compound; symmetry; case; functional; remark; result
In0.25Ga0.75As0.6875Sb0.3125/AlAs1−xPx (x = 0.4375) heterojunction on a (001) Al0.9375Ga0.0625As substrate; -; -; ML-HSE06+SOC; this method failed a lab check; electron barrier from the first layer into the second layer 0.01 eV
Ba2SrMn3Te3O18; P312, trigonal; -; ML-HSE06 hybrid DFT; -; ΔE_f -1.85 eV/atom
NaBi2US6; R3, rhombohedral; Bi diffusing interstitially, ion charge: 1, path: the easiest; ML-HSE06 on a learned potential's paths; -; barrier height for migration 0.83 eV
Pd6AgAu; Cmc21, orthorhombic; -; ML-r2SCAN meta-GGA; without LO-TO splitting; highest optical phonon frequency at Γ 222 1/cm